| Formula | Space group | Theory | Shear modulus [GPa] |
|---|---|---|---|
| MgCaGa4O8 (magnesium calcium gallium oxide) | P-31m | ML-r²SCAN | 57 |
| intermetallic FeGa2 | P4/mmm | ML-r²SCAN | 67 |
| La2PdCu5 | Cmcm | ML-r²SCAN | 21.1 |
| Ho2MnCrSi2 (holmium manganese chromium silicide) | Cm | ML-PBEsol | 60 |
| Hf3Mo2Si3 | Cmcm | ML-r2SCAN+rVV10 | 106 |
| intermetallic HfSc3Zn3In | P-6 | ML-r²SCAN | 48.2 |
| ordered Sr0.75Ca0.25CuSi2Pt3 | I4mm | ML-r²SCAN | 52 |
| Ga5Fe3RuPt2 | C222 | ML-r²SCAN | 58 |
| Rb4Ni2RhAu2S12 | P-1 | ML-r²SCAN | 8.5 |
| VTi2N2 (vanadium titanium nitride) | Immm | ML-r²SCAN | 146 |
| RbEuAsS3 | P21/c | ML-r2SCAN+rVV10 | 13.6 |
| CaHgSi (calcium mercury silicide) | P3m1 | ML-r²SCAN | 30.1 |
| MnTcSb2O6 | C2/c | ML-r2SCAN+U | 39.6 |
| Si2Mo2PdN2O9 | P2 | ML-r2SCAN+rVV10 | 51 |
| FeZr2SbO8 | Immm | ML-r2SCAN+U | 103 |
| Fr3Mg7Br2F15 | Cmmm | ML-r²SCAN | 32.6 |
| Sr2LaWO6 (strontium lanthanum tungsten oxide) | P-1 | ML-r2SCAN+U | 45.0 |
| BaMnSi3O9 | C2/c | ML-r2SCAN+U | 64 |
| Ti5Sn2Ge2BSb2 | I-42d | ML-r²SCAN | 68 |
| Ba3Nb8Zn5B2 | Cmcm | ML-r²SCAN | 24.3 |
| Al6Zn4Ag5Se6 (aluminum zinc silver selenide) | P21 | ML-r²SCAN | 22.0 |
| Na2In2Sn5S10 (sodium indium tin sulfide) | Cmm2 | ML-r2SCAN+rVV10 | 22.6 |
| ZrW3N6 (zirconium tungsten nitride) | P63/mcm | ML-r²SCAN | 153 |
| Ca2GeSe2S2 | P-62m | ML-r²SCAN | 18.1 |
| Y3Ir7Si4 (yttrium iridium silicide) | C2/m | ML-r²SCAN | 102 |
| NaSr3Pa4O12 (sodium strontium protactinium oxide) | Im-3 | ML-r²SCAN | 56 |
| CrNb5AsS7 | Pm | ML-r²SCAN | 57 |
| Y2Pd3AlGe4 | P-4m2 | ML-r²SCAN | 32.2 |
| Li5MgNi3GeSb2 | Imm2 | ML-r2SCAN+rVV10 | 46.7 |
| Cu2MnTe3 (copper manganese telluride) | P63/mmc | ML-r²SCAN | 13.9 |
| ordered Hf0.5Zr0.5Ni2Ag | P-6m2 | ML-r²SCAN | 53 |
| intermetallic TmAuAl | Pnma | ML-r²SCAN | 52 |